Estimated by a model fitted to DFT

P42/mnm SnO2(100) deposited on Pm-3m KTaO3(110) by ML-estimated r2SCAN+rVV10 → work of separation 1.43 J/m²
P6/mmm YbSi2(10-11) deposited on C2/m Pt3Si(110) by ML-estimated r2SCAN+rVV10 → work of separation 3.09 J/m²
I4/mmm Sr3Ti2O7(001) on I41/amd TaBO4(110) by ML-estimated r2SCAN+rVV10 → work of separation 0.53 J/m²
Pa-3 MgSe2(100) on P63mc CdS(10-10) by ML-estimated r2SCAN+rVV10 → work of separation 0.56 J/m²
Pbcn FeAl3Si2(100) deposited on Fm-3m ThGe(100) by ML-estimated r2SCAN+rVV10 → work of separation 1.79 J/m²
I41/amd GdVO4(110) deposited on P-3m1 CaMg2N2(0001) by ML-estimated r2SCAN+rVV10 → work of separation 1.07 J/m²
film of CoAl(110) on Zr-terminated CaZrO3(010) by ML-estimated r2SCAN+rVV10 (remark: this method failed a lab check: a work of adhesion's change between two substrates) → work of separation 1.44 J/m²
Pm-3m BaMoO3(100) on P6/mmm NdGa2(10-12) by ML-estimated r2SCAN+rVV10 → work of separation 2.46 J/m²
Pnma Ir3Si4(100) deposited on Fm-3m Ir(111) by ML-estimated r2SCAN+rVV10 → work of separation 4.18 J/m²
Pnma SrRuO3(010) deposited on P63/mmc AuSn(0001) by ML-estimated r2SCAN+rVV10 → work of separation 1.52 J/m²
P-3m1 TiSe2(0001) deposited on R-3 ZnSnF6(01-12) by ML-estimated r2SCAN+rVV10 (remark: this method failed a lab check: work of separation) → work of separation 0.17 J/m²
F-43m ZnS(110) on P-4m2 HgCdTe2(112) [zincblende (110)] by ML-estimated r2SCAN+rVV10 → work of separation 0.3 J/m²
P-3m1 MgO2H2(0001) on Pmmm KAuO2(001) by ML-estimated r2SCAN+rVV10 → work of separation 0.26 J/m²
F-43m GaAs(110) deposited on Fm-3m CdO(100) by ML-estimated r2SCAN+rVV10 → work of separation 0.68 J/m²
I41md TaP(103) deposited on Pm-3m AuZn(110) by ML-estimated r2SCAN+rVV10 → work of separation 1.76 J/m²
I4/m Ti4O5(001) on Fd-3m HfW2(111) by ML-estimated r2SCAN+rVV10 → work of separation 3.47 J/m²
P4/nmm LaCuOS(102) deposited on Fm-3m CaS(100) by ML-estimated r2SCAN+rVV10 → work of separation 1.07 J/m²
Zn(0001) on LiTaO3(10−10) (lithium niobate structure) by ML-estimated r2SCAN+rVV10 (remark: this method failed a lab check: a work of adhesion's change between two substrates) → work of separation 0.55 J/m²
I-42m Cu2HgSiTe4(001) on Fm-3m LiH(100) by ML-estimated r2SCAN+rVV10 → work of separation 0.52 J/m²
P63/mmc Ti2GaC(0001) on Pm-3n Nb3Te(110) by ML-estimated r2SCAN+rVV10 → work of separation 3.99 J/m²
Pca21 ZrO2(100) deposited on P42/mnm Bi2MgO6(100) by ML-estimated r2SCAN+rVV10 → work of separation 1.53 J/m²
Pa-3 PtP2(100) on I-42d MgGeAs2(100) by ML-estimated r2SCAN+rVV10 → work of separation 1.54 J/m²
P4/mmm CoPt(001) on P4/nmm AgLaOS(001) by ML-estimated r2SCAN+rVV10 (remark: this method failed a lab check: work of separation) → work of separation 2.35 J/m²
R-3c InF3(0001) deposited on R-3c Ga2O3(0001) by ML-estimated r2SCAN+rVV10 → work of separation 1.36 J/m²